Crystal	Symmetry	System	Method	Result
V₂TlCs₃S₈	Pna2₁	-	ML-r2SCAN+rVV10	effective mass of a hole (m*_h) 3.7 mₑ
W8Se9S16	P-3	(10-10) surface	ML-r2SCAN+rVV10	ionization potential 5.24 eV